Machine-learning estimates, not calculations

When a C2/m TiO(201)/P4/mbm Mo₃B₂(201) junction is calculated with estimated r²SCAN+rVV10, the work of separation is 2.95 J/m².